Ca2Co3Rh (space group Cmcm), (012) surface
functional: ML-r²SCAN
work function: 2.93 eV

tetragonal CaPbSe2 (space group P4/mmm), (110)-oriented surface
functional: ML-r²SCAN+rVV10
ionization energy: 4.34 eV

non-crystalline Nb2O5-TiO2-Bi2O3 (40.6 mol% Nb2O5 and 15.6 mol% Bi2O3, balance TiO2)
functional: ML-r²SCAN with HSE06's shift
remark: a learned potential made the glass; this method failed a lab check
predicted Tauc gap: 3.92 eV

orthorhombic Rb2Te3 (space group Pnma)
functional: ML-r²SCAN+rVV10
shear modulus: 8.7 GPa

hexagonal Ti(10-10)/spinel MgSc2S4(110) interface, fit 2
functional: ML-r²SCAN+rVV10
remark: this method failed a lab check
work of separation: 2.16 J/m²

tetragonal Be3SiAs2Te2 (space group P-4m2), (111)-oriented surface
functional: ML-r²SCAN+rVV10
surface energy: 0.92 J/m2

Zr2Os (space group P-3m1), (0001) surface
functional: ML-r²SCAN
work function: 3.23 eV

orthorhombic CsPdAlF6 (space group Pnma)
functional: ML-HSE06
predicted band gap: 3.78 eV